ML estimates for known or invented materials (not simulated directly)

* H6Li2Sn (P42/mnm, tetragonal): ML-hybrid DFT (HSE06) electronic permittivity 3.93
* FeNi2O6Sb (P21/c, monoclinic): ML-r2SCAN+U and HSE06 electronic permittivity 4.86